A fitted model's guesses for materials that may not exist.

TiOsGe in P-62m
functional: ML-r²SCAN
Poisson's ratio ν: 0.30

SrLaHf3Ti3 in P2/m
functional: ML-r²SCAN
fraction of daylight transmitted by a 10-nm-thick film: 22 %

Fe3B7O13I (Fe-I boracite) in R3c
functional: ML-r2SCAN+U
vibrational Helmholtz energy A_vib at 200 K: 106 meV/atom

Ga6Ge4Ir5Pd15 in P4/mmm
functional: ML-r²SCAN
absorptive part of the interband relative permittivity at 0.75 eV: 41

SrC2 in C2/m
functional: ML-r2SCAN + SOC
energy separation of the spin-split valence bands: 0.0 meV

HfZr2Ta3Ti6 in Pmma
functional: ML-r²SCAN
unscreened intraband plasma energy: 3.0 eV

RbBaPO4 in Pnma
functional: ML-r²SCAN
vibrational Helmholtz energy A_vib at 50 K: 70 meV/atom

BaCa2Hf2O7 in Imm2
functional: ML-r²SCAN
Debye temperature from the mean phonon frequency: 573 K

BiTiNbO6 in P-31c
functional: ML-r²SCAN
E(VB) − E(VB−1): 1.12 eV

Zn3TeS2 in Cc, N dopant on a S site, in the growth that favours it most
functional: ML-r2SCAN with HSE06 band edges
remark: further charges may be stable
ΔE_f(q = 0) with the Fermi energy at the VBM: 2.6 eV

Sc5AlTl4V3 in C2/m
functional: ML-r²SCAN
elastic modulus c44: 51 GPa

GeSi4Te6 in F-43m
functional: ML-DD-r2SCANH with spin-orbit coupling
offset of the lowest direct gap above the band gap computed with DD-r²SCANH: 0.04 eV